Values estimated by a neural network for real and hypothetical materials

ML-r2SCAN meta-GGA run on NiSi2 in contact with InAs(110) finished: specific interface energy γ_i = 1.02 J/m²
ML-r2SCAN meta-GGA run on V2AlC in contact with 6H-SiC(000-1) finished: specific interface energy γ_i = 0.42 J/m²
ML-r2SCAN meta-GGA run on Au3Cu in contact with 4H-SiC(0001) finished: specific interface energy γ_i = 1.40 J/m²
ML-r2SCAN meta-GGA run on LaPt5 in contact with AlSb(001) finished: specific interface energy γ_i = -0.37 J/m²
ML-r2SCAN meta-GGA run on Mg2La in contact with 3C-SiC(110) finished: specific interface energy γ_i = 1.47 J/m²
ML-r2SCAN meta-GGA run on Pt2Te3 in contact with diamond(110) finished: specific interface energy γ_i = 4.43 J/m²
ML-r2SCAN meta-GGA run on MoB in contact with GaAs(100) finished: specific interface energy γ_i = 1.99 J/m²
ML-r2SCAN meta-GGA run on ZrIr2 in contact with CdZnTe2(110) finished: specific interface energy γ_i = 0.93 J/m²
ML-r2SCAN meta-GGA run on Pt2Si in contact with CdTe(001) finished: specific interface energy γ_i = 0.96 J/m²
ML-r2SCAN meta-GGA run on Co in contact with Si(100) finished: specific interface energy γ_i = 0.72 J/m²
ML-r2SCAN meta-GGA run on PdAs2 in contact with Si(111) finished: specific interface energy γ_i = 0.62 J/m²
ML-r2SCAN meta-GGA run on HfC in contact with 6H-SiC(000-1) finished: specific interface energy γ_i = 1.66 J/m²
ML-r2SCAN meta-GGA run on NbCrN in contact with 4H-SiC(000-1) finished: specific interface energy γ_i = 0.49 J/m²
ML-r2SCAN meta-GGA run on Zr3Au on InP(110) finished: specific interface energy γ_i = -1.05 J/m²
ML-r2SCAN meta-GGA run on Y5Ge3 in contact with InAs(100) finished: specific interface energy γ_i = -1.01 J/m²
ML-r2SCAN meta-GGA run on GdSi2 in contact with BP(001) finished: specific interface energy γ_i = 0.32 J/m²
ML-r2SCAN meta-GGA run on Ca5Si3 in contact with diamond(100) finished: specific interface energy γ_i = 3.74 J/m²
ML-r2SCAN meta-GGA run on YAu in contact with GaN(0001) finished: specific interface energy γ_i = 0.63 J/m²
ML-r2SCAN meta-GGA run on La2Sn5 in contact with CdSe(0001) finished: specific interface energy γ_i = -0.90 J/m²
ML-r2SCAN meta-GGA run on V3Sb in contact with Si(111), with interfacial Ga finished: specific interface energy γ_i = 0.62 J/m²
ML-r2SCAN meta-GGA run on LaCu2 in contact with ZnTe(001) finished: specific interface energy γ_i = -1.13 J/m²
ML-r2SCAN meta-GGA run on TiB2 on CdSe(0001) finished: specific interface energy γ_i = 1.49 J/m²
ML-r2SCAN meta-GGA run on Y5Sn3 on F-terminated diamond(001) finished: specific interface energy γ_i = -2.97 J/m²
ML-r2SCAN meta-GGA run on Ag in contact with c-BN(001) finished: specific interface energy γ_i = 5.07 J/m²